# ML estimates for materials that may not exist

Zr<sub>4</sub>RhBi<sub>2</sub> [I4/mcm] was studied in ML-r²SCAN, where its C<sub>44</sub> equals 46.7 GPa.

Pr<sub>10</sub>Zr<sub>3</sub>Ga<sub>9</sub>Ni [C2/m] was studied in ML-r²SCAN, where its C<sub>44</sub> equals 37.5 GPa.

Within ML-r2SCAN+rVV10, La<sub>6</sub>P<sub>2</sub>NSe<sub>3</sub> [C2/m] is found to have a C<sub>44</sub> of 65.6 GPa.

Within ML-r²SCAN, BaIrZnAl<sub>2</sub> [P4/mmm] is found to have a C<sub>44</sub> of 27.9 GPa.

Within ML-r2SCAN+rVV10, C<sub>9</sub>H<sub>8</sub>ClCoFe<sub>3</sub>O<sub>3</sub> [Cc] is found to have a C<sub>44</sub> of 12.9 GPa.

Within ML-r²SCAN, HfCo<sub>3</sub> [Pm-3m] is found to have a C<sub>44</sub> of 114.4 GPa.

Al<sub>2</sub>Si<sub>4</sub>ZnAs<sub>3</sub> [P-4m2] was studied in ML-r²SCAN, where its C<sub>44</sub> equals 41.3 GPa.

Ca<sub>3</sub>Fe<sub>2</sub>CoAs<sub>6</sub>Rh<sub>3</sub> [I-4m2] was studied in ML-r²SCAN, where its C<sub>44</sub> equals 32.0 GPa.

Gd2MgRhO6 [P21/c] was studied in ML-r²SCAN, where its C<sub>44</sub> equals 89.6 GPa.

Hg<sub>4</sub>AsS<sub>2</sub> [Cmcm] was studied in ML-r2SCAN+rVV10, where its C<sub>44</sub> equals 9.2 GPa.

RhCu<sub>4</sub>Sn [Amm2] was studied in ML-r²SCAN, where its C<sub>44</sub> equals 52.0 GPa.

Within ML-r²SCAN, AgAu<sub>4</sub> [I4/m] is found to have a C<sub>44</sub> of 35.1 GPa.